ML-r2SCAN+rVV10 predicts that amorphous Ta91O9 at 2.285 g/cm³ (remark: a learned potential made the glass) has a per-atom formation energy of -0.02 eV per atom. ML-r2SCAN+rVV10 predicts that amorphous lanthanum-germanium-silicon-antimony (30 at.% La, 42 at.% Ge, 16 at.% Si and 12 at.% Sb) (remark: a learned potential made the glass) has a per-atom formation energy of -0.51 eV per atom. ML-r2SCAN+rVV10 predicts that amorphous Sb4Ti4Si88Se4 (remark: a learned potential made the glass) has a per-atom formation energy of 0.16 eV per atom. ML-r2SCAN meta-GGA predicts that amorphous Co66Hf20Nb8Ta6 (remark: a learned potential made the glass) has a per-atom formation energy of -0.04 eV per atom.